Task: estimate the ML-r²SCAN+rVV10 result for melt-quenched amorphous Si17.7Li16.1Ta6.5O59.7 (remark: a learned potential made the glass).
Answer: formation energy E_f -2.8 eV/atom

Q: What does ML-r²SCAN+rVV10 give for amorphous Nb41Sn31Zn28 oxide (remark: a learned potential made the glass)?
A: The formation energy E_f is -2.3 eV/atom.